Surrogate-model predictions

compound; space group; system; method; remark; result
4H-SiC; -; nearest-neighbor Sn(C)–Liᵢ pair; surrogate HSE06; shallow levels aren't counted; (-/+) CTL above the VBM 3.04 eV
monoclinic ZrO₂; P2₁/c, no. 14; nearest-neighbor N(O)–P(Zr) pair; ML-HSE06; -; binding energy (N(O)[4+] + P(Zr)[+] → (N(O)-P(Zr))[5+], positive = bound) 1.18 eV
tetragonal SnO; P4/nmm, no. 129; interstitial Be diffusion, charge state +2; estimated HSE06; -; migration barrier 0.76 eV
hafnium oxide HfO₂; Pca2₁, no. 29; nearest-neighbor Mg(Hf)–Oᵢ pair; ML-HSE06; -; binding energy (Fermi level at the host's own trapped hole's level, positive = bound) 0.51 eV
BN; F-43m, no. 216; nearest-neighbor V(B)–Liᵢ pair; surrogate HSE06; shallow levels aren't counted; (0/+) CTL above the VBM 0.58 eV
diamond cubic Si; Fd-3m; N on Si's site next to interstitial Cr; ML-estimated HSE06; -; binding energy (Fermi energy at the valence band edge, positive = bound) 0.72 eV
zinc-blende AlAs; F-43m; vacancy of As next to interstitial Ni; estimated HSE06; -; binding energy (V(As)[0] + Niᵢ[0] → (V(As)-Niᵢ)[0], positive = bound) 1.19 eV
α-quartz SiO₂; -; nearest-neighbor Zn(Si)–Liᵢ pair; estimated HSE06; -; binding energy (Zn(Si)[-] + Liᵢ[+] → (Zn(Si)-Liᵢ)[0], positive = bound) 1.72 eV
beta-Si₃N₄; -; nearest-neighbor Mg(Si)–Zn(Si) pair; ML-HSE06; -; binding energy (Mg(Si)[2-] + Zn(Si)[-] → (Mg(Si)-Zn(Si))[3-], positive = bound) -0.68 eV
β-Ga₂O₃; C2/m, no. 12; interstitial vanadium diffusion, charge state +5; ML-estimated r2SCAN; -; migration barrier 1.11 eV
wurtzite ZnO; -; nearest-neighbor Cd(Zn)–La(Zn) pair; ML-predicted HSE06; -; binding energy (Cd(Zn)[0] + La(Zn)[+] → (Cd(Zn)-La(Zn))[+], positive = bound) 0.06 eV
cubic Y₂O₃; -; nearest-neighbor Zn(Y)–Liᵢ pair; ML-HSE06; -; binding energy (neutral pair from neutral constituents, positive = bound) 5.21 eV
sapphire (Al₂O₃); -; nearest-neighbor Fe(Al)–Liᵢ pair; estimated HSE06; -; binding energy (Fe(Al)[2+] + Liᵢ[+] → (Fe(Al)-Liᵢ)[3+], positive = bound) -0.79 eV
rock-salt ZrN; Fm-3m, no. 225; V(Zr)-mediated B(Zr) diffusion; ML-r2SCAN; -; migration barrier 3.18 eV
wurtzite GaN; P6₃mc, no. 186; nearest-neighbor O(N)–P(Ga) pair; ML-HSE06; -; binding energy (Fermi energy at the conduction band edge, positive = bound) 0.97 eV
argutite (GeO₂); -; nearest-neighbor Cl(O)–Si(Ge) pair; surrogate HSE06; -; binding energy (neutral pair from neutral constituents, positive = bound) -0.03 eV
zinc-blende ZnS; F-43m; Ag on Zn's site next to Mo on Zn's site; ML-predicted HSE06; -; binding energy (Fermi energy at mid-gap, positive = bound) 0.53 eV
zinc-blende CdTe; F-43m, no. 216; nearest-neighbor Mg(Cd)–Liᵢ pair; estimated HSE06; -; binding energy (Fermi energy at the conduction band edge, positive = bound) 0.02 eV
zinc-blende GaAs; F-43m; F on As's site next to interstitial N; ML-predicted HSE06; -; binding energy (F(As)[2+] + Nᵢ[-] → (F(As)-Nᵢ)[+], positive = bound) 2.27 eV
hexagonal La₂O₃; P-3m1, no. 164; nearest-neighbor Ge(La)–Lu(La) pair; estimated HSE06; shallow levels aren't counted; (3-/-) CTL above the VBM 4.48 eV
wurtzite AlN; P63mc; Mn on Al's site next to a vacancy of Al; ML-HSE06; -; binding energy (Mn(Al)[0] + V(Al)[0] → (Mn(Al)-V(Al))[0], positive = bound) 0.72 eV
indium gallium zinc oxide InGaZnO₄; P2/m, no. 10; nearest-neighbor La(Ga)–N(O) pair, alloy with ordered site occupancy; ML-estimated HSE06; -; binding energy (La(Ga)[0] + N(O)[4+] → (La(Ga)-N(O))[4+], positive = bound) 0.17 eV
2H-WSe₂; -; nearest-neighbor Ca(W)–Ge(W) pair; surrogate HSE06; -; binding energy (Ca(W)[0] + Ge(W)[0] → (Ca(W)-Ge(W))[0], positive = bound) 0.66 eV
cubic BAs; -; nearest-neighbor Al(B)–Ga(B) pair; estimated HSE06; -; binding energy (Al(B)[0] + Ga(B)[0] → (Al(B)-Ga(B))[0], positive = bound) -0.12 eV